Surrogate-model predictions

| Formula | Case | Method | Remark | Result |
|---|---|---|---|---|
| monoclinic HfO2 | Ni_i interstitial beside Si substituting for Hf | estimated HSE06 | shallow levels aren't counted | transition level for +2/+1 relative to the VBM 2.28 eV |
| α-quartz SiO2 | Ga in place of one O atom next to an Y atom occupying a Si site | ML-predicted HSE06 | shallow levels aren't counted | +2/+1 thermodynamic level (from VBM) 2.4 eV |